Task: estimate the ML-r²SCAN+rVV10 shifted to the HSE06 gap result for Rb4ZnSb2 (R-3m).
Answer: birefringence at 589 nm 1.11

Q: What does ML-r²SCAN+U+rVV10 shifted to the HSE06 gap give for NiGeH4 (Imma)?
A: The birefringence at 589 nm is 0.44.

Task: estimate the ML-r²SCAN+rVV10 shifted to the HSE06 gap result for SrSnAs2 (I-42d).
Answer: birefringence at 589 nm 0.49

Task: estimate the ML-r²SCAN shifted to the HSE06 gap result for TlRh(SeO4)2 (C2/m).
Answer: birefringence at 589 nm 0.090

Q: What does ML-r²SCAN+U shifted to the HSE06 gap give for ScUMn4O10 (P-1)?
A: The birefringence at 589 nm is 0.48.

Q: What does ML-r²SCAN+U shifted to the HSE06 gap give for SSnGeO6 (P4_2nm)?
A: The birefringence at 589 nm is 0.062.

Task: estimate the ML-r²SCAN+rVV10 shifted to the HSE06 gap result for SrSn3Se4 (P4/mmm).
Answer: birefringence at 589 nm 0.70

Task: estimate the ML-r²SCAN+U shifted to the HSE06 gap result for UBiO3 (P21/c).
Answer: birefringence at 589 nm 0.251

Task: estimate the ML-r²SCAN shifted to the HSE06 gap result for InPaO4 (Cmcm).
Answer: birefringence at 589 nm 0.115

Task: estimate the ML-r²SCAN shifted to the HSE06 gap result for La3PrBi4Se8O4 (C2/c).
Answer: birefringence at 589 nm 0.89

Task: estimate the ML-r²SCAN shifted to the HSE06 gap result for Na2RbF3 (P1).
Answer: birefringence at 589 nm 0.0025

Q: What does ML-r²SCAN+U shifted to the HSE06 gap give for FeMnF6 (R-3)?
A: The birefringence at 589 nm is 0.037.

Q: What does ML-r²SCAN shifted to the HSE06 gap give for SbAs5O14 (Pnma)?
A: The birefringence at 589 nm is 0.040.

Task: estimate the ML-r²SCAN shifted to the HSE06 gap result for TlGaWO6 (P-31c).
Answer: birefringence at 589 nm 0.080

Task: estimate the ML-r²SCAN shifted to the HSE06 gap result for Lu2Si2O7 (lutetium pyrosilicate) (P2_1/c).
Answer: birefringence at 589 nm 0.035

Q: What does ML-r²SCAN shifted to the HSE06 gap give for Ho2Si13CN18 (P-1)?
A: The birefringence at 589 nm is 0.035.

Q: What does ML-r²SCAN+rVV10 shifted to the HSE06 gap give for Ag3HoCl6 (P2_1/c)?
A: The birefringence at 589 nm is 0.0216.

Q: What does ML-r²SCAN shifted to the HSE06 gap give for Ta3AgBi4O14 (Pc)?
A: The birefringence at 589 nm is 0.049.

Task: estimate the ML-r²SCAN+U shifted to the HSE06 gap result for MgNi2Au3F15 (C2/m).
Answer: birefringence at 589 nm 0.217

Task: estimate the ML-r²SCAN+U shifted to the HSE06 gap result for Mg2BiV3O11 (P-1).
Answer: birefringence at 589 nm 0.106

Task: estimate the ML-r²SCAN shifted to the HSE06 gap result for MgAl2O(BO3)2 (R32).
Answer: birefringence at 589 nm 0.053

Q: What does ML-r²SCAN+rVV10 shifted to the HSE06 gap give for MgGa2TeSe2O (C2)?
A: The birefringence at 589 nm is 0.185.

Q: What does ML-r²SCAN shifted to the HSE06 gap give for KAg3Mo4O14 (Ccce)?
A: The birefringence at 589 nm is 0.055.

Q: What does ML-r²SCAN shifted to the HSE06 gap give for SrRu2Te5 (Pca2_1)?
A: The birefringence at 589 nm is 0.77.

Q: What does ML-r²SCAN+U shifted to the HSE06 gap give for HgMo3IrF18 (R-3)?
A: The birefringence at 589 nm is 0.250.

Task: estimate the ML-r²SCAN shifted to the HSE06 gap result for KYP2S7 (P2_1/c).
Answer: birefringence at 589 nm 0.089

Q: What does ML-r²SCAN+U+rVV10 shifted to the HSE06 gap give for K2LiCoCl6 (P-3m1)?
A: The birefringence at 589 nm is 0.0178.

Task: estimate the ML-r²SCAN shifted to the HSE06 gap result for CaSr2CuF8 (P-1).
Answer: birefringence at 589 nm 0.034

Task: estimate the ML-r²SCAN shifted to the HSE06 gap result for Sr15CeNb2HgTe3O20 (P3).
Answer: birefringence at 589 nm 0.148

Task: estimate the ML-r²SCAN+rVV10 shifted to the HSE06 gap result for Y2BeTe4 (Pnma).
Answer: birefringence at 589 nm 0.093

Task: estimate the ML-r²SCAN+rVV10 shifted to the HSE06 gap result for TlPb2LaSe4 (P2/m).
Answer: birefringence at 589 nm 0.114

Q: What does ML-r²SCAN shifted to the HSE06 gap give for C7H11NNiO8 (P-1)?
A: The birefringence at 589 nm is 0.30.